Rough figures, taken from calculations and perturbed at random.

Checked the approximate HSE site-energy difference ΔE (In0.5Al0.5P interior − In0.5Ga0.5P interior) for tin incorporated on aluminum, gallium or indium sites at the interface between In0.5Al0.5P and the In0.5Ga0.5P(001) substrate (1.55×10¹⁴ per cm²) and got -0.03 eV.
Here the E_b for Fermi energy at mid-gap (energy cost of separating the pair) for a N–H defect pair (N_O–H_i) in B4 ZnO is given by approximate HSE as about 1.4 eV.
If approximate r²SCAN+rVV10 with HSE06 band edges is used for PbI2 on arsenene (remark: this method failed a lab check: barrier for holes), the resulting valence band offset (arsenene relative to PbI2) is about 1.6 eV.
Here the metastable (−/2−) defect level above the top of the valence band for a La–Sc defect pair (LaHf–ScHf) in monoclinic HfO2 is given by approximate HSE as about 0.91 eV.
In the approximate HSE06+SOC description of the In0.25Al0.625Ga0.125As–Al0.25In0.75As heterointerface, (001) orientation, at the in-plane lattice constant of InP, the conduction band offset (In0.75Al0.25As relative to In0.25Al0.625Ga0.125As) is about -0.65 eV.
Evaluating the upper bound to the energy barrier for 2D migration in the (1 0 0) plane for Fe_i diffusion in β-Ga2O3 (3+ charge state, unpaired electrons: 5) with approximate r²SCAN gives about 1.3 eV.
This section concerns a solid solution of titanium in platinum at a temperature of 500 K, whose minimum segregation energy in approximate r²SCAN is -0.27 eV.
For the (5+/3+) defect level above the top of the valence band for C on O's site next to Sc on Zr's site in monoclinic ZrO2 (P21/c) (remark: C_O–Sc_Zr(+3) has rearranged away from the named sites), the approximate HSE value is 2.63 eV.
The approximate PBE0 E_b for Mg_Hf′′ + Si_Hf^{×} -> (Mg_Hf–Si_Hf)′′ (energy cost of separating the pair) for Mg on Hf's site next to Si on Hf's site in monoclinic HfO2 (P21/c) is 0.46 eV.
Here the valence band offset (In0.375Ga0.625P relative to In0.3125Al0.6875As0.4375P0.5625) for the Ga0.625In0.375P–In0.3125Al0.6875As0.4375P0.5625 heterointerface, (001) orientation, at the in-plane lattice constant of GaAs is given by approximate HSE06+SOC as 0.1 eV.
Estimated conduction band offset (HfS3 relative to WSSe) for 1L-HfS3/1L-WSSe (approximate r²SCAN+rVV10 with HSE06 band edges): about -1.3 eV.
Approximate r²SCAN predicts the ΔE_seg (Si0.75Ge0.25 bulk → interface) for interstitial sodium at the interface of Si0.75Ge0.25 grown on (110)-oriented silicon (1.19×10¹⁴ per cm²) (remark: the alloy is an ordered stand-in) to be 0.02 eV.
Method: approximate PBE0; property: (0/2−) defect level above the top of the valence band; structure: an In–H defect pair (In_Hf–H_i) in monoclinic HfO2 (P2_1/c, #14); value: 4.61 eV.
Based on approximate r²SCAN, the GB segregation energy E_seg per defect for a (10-14) grain boundary in Ru with S for its roomy atom is estimated at about -1.6 eV.
Note that the approximate HSE energy of the highest-lying transition state in which the impurity atom moves for migration of the F_O–V_O pair in wurtzite ZnO (1+ charge state) is about 2.45 eV.
